# Learned estimates of DFT results for materials that may not exist

| crystal | symmetry | theory | estimated band gap E_g [eV] |
|---|---|---|---|
| NaGaW₂O₈ | I4̄, No. 82 | ML-r2SCAN | 4.1 |
| YIn24Ga7N32 | P1 | ML-r2SCANh | 1.1 |